# Neural-network predictions for known or invented materials (not calculations)

We ran ML-r²SCAN+rVV10 on Zn6Fe9As20 [Pnnm] and found that its dip position in the reflection spectrum is 528 nm.
We ran ML-r2SCAN on Ce2InCoNiPt6 [P4/mbm] and found that its dip position in the reflection spectrum is 515 nm.
When Rh4GaAl3 [Pmmm] is calculated with ML-r2SCAN, the dip position in the reflection spectrum is 573 nm.
When Sc4Rh2Co [R-3m] is calculated with ML-r2SCAN, the dip position in the reflection spectrum is 424 nm.
We ran ML-r²SCAN+rVV10 on NbWSeS3 [Pm] and found that its dip position in the reflection spectrum is 666 nm.
When ScLa3Ni8 [R3m] is calculated with ML-r2SCAN, the dip position in the reflection spectrum is 560 nm.
When Ba4AgZr3O12 [Im-3m] is calculated with ML-r2SCAN, the dip position in the reflection spectrum is 574 nm.
We ran ML-r2SCAN on Ca3SbS2 [P-3m1] and found that its dip position in the reflection spectrum is 469 nm.